Machine-learning estimates, not calculations

crystal, theory, remark, work of separation W_sep [J m-2]
cubic TaN(100) on a VB₂(101̄1) substrate, estimated r2SCAN+rVV10, -, 3.2
Os(101̄0) on a Cu₃Al(001) substrate, estimated r2SCAN+rVV10, -, 4.1
Mo(110) in contact with TiSi₂(111) (C54 structure), estimated r2SCAN+rVV10, "this method has passed no lab check, and failed one on pairs that react", 3.8
WSi₂(110) on a SrRuO₃(010) substrate, estimated r2SCAN+rVV10, -, 2.9
Bi₂OS₂(001) on a BaCO₃(101) substrate, estimated r2SCAN+rVV10, -, 0.3
La(001) in contact with ZrO₂(110) (polar orthorhombic hafnia structure), estimated r2SCAN+rVV10, this method failed a lab check: a work of adhesion's change between two substrates, 1.8
ScAlN₂(010) [wurtzite (10-10)] on a ScPO₄(110) substrate, estimated r2SCAN+rVV10, -, 1.1
LaCd(100) on a Cu(111) substrate, estimated r2SCAN+rVV10, -, 2.6
Cmce Ga(001) on Pnma Sb2S3(100), estimated r2SCAN+rVV10, this method failed a lab check: work of separation, 0.4
MgH₂(101) on a K₂O(111) substrate, estimated r2SCAN+rVV10, -, 0.3
V(110) in contact with Ta₂Si(112) (CuAl2 structure), estimated r2SCAN+rVV10, "this method has passed no lab check, and failed one on pairs that react", 4.7
Au(111) on a GaF₃(011̄2) substrate, estimated r2SCAN+rVV10, this method failed a lab check: work of separation, 0.5
CuAl(001) on a body-centered cubic W(110) substrate, estimated r2SCAN+rVV10, -, 4
Hf₂Si(001) on a HfB₂(101̄1) substrate, estimated r2SCAN+rVV10, -, 4.6
TiAl(110) on an Ag(110) substrate, estimated r2SCAN+rVV10, -, 2.4
P-31m Li2ZrF6(10-10) on P3121 BeF2(10-10), estimated r2SCAN+rVV10, -, 0.9
Cu(110) on a ScNi₂(110) substrate, estimated r2SCAN+rVV10, -, 4
YGe₃(001) on a LaOCl(001) substrate, estimated r2SCAN+rVV10, this method failed a lab check: work of separation, 0.4
FeAl₆(001) on a CaZnF₄(112) substrate, estimated r2SCAN+rVV10, this method failed a lab check: work of separation, 1.2
LaCd(111) on a Pd(111) substrate, estimated r2SCAN+rVV10, -, 3.7
Gd₂BiO₂(101) on a K₂O(111) substrate, estimated r2SCAN+rVV10, this method failed a lab check: work of separation, 1.3
CoAl(100) on a CoCr₂O₄(110) substrate, estimated r2SCAN+rVV10, this method failed a lab check: work of separation, 2.7
Bi₂MgO₆(110) on a MgV₂O₆(001) substrate, estimated r2SCAN+rVV10, -, 1
MgAg(110) on a ZrN(100) substrate, estimated r2SCAN+rVV10, -, 1.6